Machine-learning estimates, not calculations

| Formula | Symmetry | Case | Method | Remark | Transition level below conduction band (0/-2) [eV] |
|---|---|---|---|---|---|
| monoclinic HfO2 | P21/c | B on Hf's site next to P on Hf's site | ML-estimated HSE | shallow levels aren't counted | 1.48 |